Output of a DFT surrogate (not calculations)

Formula & Space group & System & Functional & Remark & Result \\
\hline
Ru6RhN & P3 & - & ML-r2SCAN meta-GGA & - & shear modulus G 189 GPa \\
monoclinic LiPSe2 & P2_1/c, monoclinic & - & ML-r2SCAN+rVV10 & - & formation enthalpy -0.61 eV per atom \\
monoclinic CuYCaO3 & P2_1/c, monoclinic & - & ML-r2SCAN meta-GGA & without LO-TO splitting & highest-frequency Γ mode without LO–TO splitting 660 cm^-1 \\
ScAl3(100) (Pm-3m)/WS2(0001) (P6_3/mmc) Schottky contact & - & - & ML-r2SCAN+rVV10 with HSE06 band edges & this method failed a lab check & n-type Schottky barrier height 0.42 eV \\
orthorhombic Cu5Pd6Co (101) surface & Immm, orthorhombic & - & ML-r2SCAN meta-GGA & - & vacuum work function 4.75 eV \\
monoclinic PaPdCsSe3 (001) surface & P2_1/m, monoclinic & - & ML-r2SCAN+rVV10 & - & vacuum work function 2.83 eV \\
orthorhombic Cr2MgB6 & Immm, orthorhombic & - & ML-r2SCAN meta-GGA & - & formation enthalpy -0.23 eV per atom \\
tetragonal Mn2Ba4As2Te3 & I4/mmm, tetragonal & - & ML-r2SCAN+rVV10 & - & shear modulus G 22.2 GPa \\
In0.5Al0.125Ga0.375As/In0.875Ga0.125As0.625P0.375 on InP(001) & - & - & ML-HSE06 with spin–orbit coupling & this method failed a lab check & valence-band edge of In0.5Al0.125Ga0.375As above that of In0.875Ga0.125As0.625P0.375 0.02 eV \\
monoclinic In3SbSe3 & Pm, monoclinic & Y-on-Se substitution & ML-HSE06 hybrid DFT & further charges may be stable & trap level Et − Ev (0/+) 0.76 eV \\
Sr3Al2Ag2RuF19 & P-1 & - & ML-r2SCAN and HSE06 & - & static dielectric constant 8.5 \\
a-Si-Nb-B-O (cation ratio Si:Nb:B = 41:34:25) & - & - & ML-r2SCAN meta-GGA & a learned potential made the glass & zero-frequency dielectric constant 7.41 \\
orthorhombic AgK2Sb & Cmcm, orthorhombic & Ba-on-K substitution & ML-HSE06 hybrid DFT & further charges may be stable & trap level Et − Ev (0/+) 1.65 eV \\
M'-TaErO4 (11-1) surface & - & - & ML-r2SCAN meta-GGA & - & γ_surf 1.04 J m⁻² \\
interface between largely disordered LuV and ZrO2 & - & - & ML-r2SCAN meta-GGA & a learned potential made the glass & unrelaxed W_sep 4.91 J m⁻² \\
Ge in hcp Co at 650 K & - & - & ML-r2SCAN meta-GGA & - & free energy of solute segregation to grain boundaries -0.28 eV \\